Properties predicted by machine learning (not calculations)

Crystal; Functional; Unrelaxed work of separation [J/m²]
monolayer bismuth oxyiodide/osmium(0001); ML-r²SCAN+rVV10; 0.67
monolayer BiOBr on NbSe2; ML-r²SCAN+rVV10; 0.23